Calculated results with some random noise added

## zinc-blende CdTe, 1NN complex of the V_Te defect with Ga occupying one Cd site
approximate HSE06 results
ε(+1/-1) measured down from the conduction band edge: -0.32 eV